Rough figures, taken from calculations and perturbed at random

alpha-quartz SiO2, Cu in an interstitial position adjacent to a Hf atom occupying a Si lattice site (Cu_i–Hf_Si)
functional: approximate DFT-HSE06
binding energy (positive if they attract) (Hf_Si(0) + Cu_i(+1) → Hf_Si–Cu_i(+1)): 0.43 eV